Predictions of a model fitted to DFT for known or invented materials:

Compound & Space group & Case & Theory & Remark & Result \\
\hline
SiGe2O6 & P42/mnm & - & ML-r2SCAN & - & electronic permittivity by r2SCAN 3.75 \\
monolayer MoS2 on NiSi2(110) & - & - & ML-r2SCAN+rVV10 with HSE06 band edges & this method failed a lab check & electron barrier 0.73 eV \\
cesium actinium telluride CsAcTe2 & R-3m, #166 & - & ML-r2SCAN+rVV10 & - & predicted band gap 2.13 eV \\
junction between In0.25Ga0.75P0.375Sb0.625 and Ga0.875In0.125Sb, (110) orientation, at the in-plane lattice constant of InP & - & - & ML-HSE06 + spin-orbit coupling & this method failed a lab check & hole barrier from the first layer into the second -0.46 eV \\
Si3Sb4PAu4 & P4/nmm, #129 & - & ML-r2SCAN & - & bulk modulus 84 GPa \\
rubidium dysprosium sulfide RbDyS2 & R-3m, #166 & C atom occupying a S lattice site & ML-r2SCAN+rVV10 with HSE06 band edges & further charges may be stable; 4f levels left out & transition level above valence band (0/-1) 1.83 eV \\
Na2PbO3 & I4/m & - & ML-r2SCAN & - & mean lattice thermal conductivity with one isotope of each element at 300 K by the Boltzmann equation in r2SCAN 3.3 W/(m K) \\
Th3SnP2Br12 & P4/m, #83 & - & ML-r2SCAN+rVV10 & - & shear modulus 10.0 GPa \\